| Compound | Space group | Functional | ε_elec from r2SCAN |
|---|---|---|---|
| Tm2SbAs7P2S8 | Pnma | ML-r2SCAN | 7.81 |